{"compound": "interface of β-Al0.25In0.5Ga1.25O3 with β-(Al0.75Ga0.25)2O3, (−201) orientation, at the in-plane lattice constant of β-Al0.25In0.5Ga1.25O3", "method": "an ML model of a dielectric-dependent hybrid+SOC", "remark": "this method failed a lab check", "electron barrier from the first layer into the second [eV]": 1.00}